Estimates for ideal, clean interfaces

When P21/m ZrTe3(001) on I4/mmm HfH2(101) is calculated with ML-r2SCAN+rVV10, the ideal work of separation is 0.93 J/m^2.
When Fd-3m NdMg2 (100)/R-3m Ti8C5 (01-12) is calculated with ML-r2SCAN+rVV10, the ideal work of separation is 2.25 J/m^2.
When P-3m1 Nd2O2Se (0001)/Fm-3m SrTe (100) is calculated with ML-r2SCAN+rVV10, the ideal work of separation is 0.45 J/m^2.
When Pm-3m Ni3Si (111)/Pnma SrCaGe (001) is calculated with ML-r2SCAN+rVV10 (remark: this method failed a lab check: work of separation), the ideal work of separation is 2.03 J/m^2.
We ran ML-r2SCAN+rVV10 on Fm-3m CdF2 (111)/Fm-3m BaF2 (111) and found that its ideal work of separation is 0.5 J/m^2.
When I4/mmm In(110) on C2/m As2Te3(001) is calculated with ML-r2SCAN+rVV10 (remark: this method failed a lab check: work of separation), the ideal work of separation is 0.49 J/m^2.
We ran ML-r2SCAN+rVV10 on the Mg (0001)/RuB2 (110) (ruthenium diboride type) interface (remark: this method has passed no lab check, and failed one on pairs that react) and found that its ideal work of separation is 2.57 J/m^2.
We ran ML-r2SCAN+rVV10 on the Os (0001)/LiF (001) (rock salt type) interface (remark: this method failed a lab check: a work of adhesion's change between two substrates) and found that its ideal work of separation is 0.51 J/m^2.
When Im-3m Mo (100)/Fm-3m YH2 (110) is calculated with ML-r2SCAN+rVV10, the ideal work of separation is 2.35 J/m^2.
When Fd-3m ScNi2 (110)/P63/mmc Ti3Al (0001) is calculated with ML-r2SCAN+rVV10, the ideal work of separation is 4.3 J/m^2.
When Pnma PtSi (101)/Pnma Sr2Sn (001) is calculated with ML-r2SCAN+rVV10 (remark: this method failed a lab check: work of separation), the ideal work of separation is 1.87 J/m^2.
We ran ML-r2SCAN+rVV10 on R-3c NaNO3 (10-14)/Pmc21 AlGaN2 (010) [wurtzite (10-10)] and found that its ideal work of separation is 0.86 J/m^2.